Surrogate-model predictions

Task: estimate the ML-estimated HSE06 result for the C_O-O_i pair in β-Ga2O3 (remark: shallow levels aren't counted).
Answer: location of ε(+4/+2) above the valence band edge 1.8 eV

Q: What does surrogate HSE06 give for Nb on the Al sublattice and a single Ga atom replacing O side by side in rhombohedral LaAlO3 (remark: shallow levels aren't counted)?
A: The ε(+1/0) above the valence band maximum is 3.83 eV.

Task: estimate the ML-predicted HSE06 result for Hf on the Zr site next to a V_Zr vacancy in HfZrO4 (space group Pc) (an ordered alloy) (remark: shallow levels aren't counted).
Answer: ε(-1/-2) referenced to the valence band edge 1.83 eV

Task: estimate the ML-predicted HSE06 result for a Na_Mg substitution beside a Be_Mg substitution in rock-salt MgO (remark: shallow levels aren't counted).
Answer: 0/-1 level, VBM-referenced 0.97 eV

Task: estimate the estimated HSE06 result for Cu on Hf's site next to P on Hf's site in monoclinic HfO2 (space group P21/c) (remark: shallow levels aren't counted).
Answer: +2/+1 charge-state transition energy above the VBM 0.33 eV

Q: What does ML-HSE06 give for Cl on C's site next to interstitial Li in 4H-SiC (remark: shallow levels aren't counted)?
A: The transition level above valence band (+4/+2) is 1.04 eV.

Q: What does ML-HSE06 give for a nearest-neighbor pair of a Sc_Mo substitution and substitutional F on the S sublattice in 2H-MoS2 (space group P63/mmc) (remark: shallow levels aren't counted)?
A: The thermodynamic -1/-2 level above the valence band is 1.2 eV.

Task: estimate the ML-predicted HSE06 result for the 1NN complex of Ta at a site normally held by Zr with one Sr atom in place of a host Zr atom in monoclinic ZrO2 (remark: shallow levels aren't counted).
Answer: -1/-2 charge-state transition energy above the VBM 4.95 eV